Learned estimates of DFT results for known or invented materials (not simulated directly).

ZrSnS3 [Pnma], interstitial Sn | ML-HSE06 (remark: further charges may be stable) | (+/0) level relative to the valence band maximum: 1.35 eV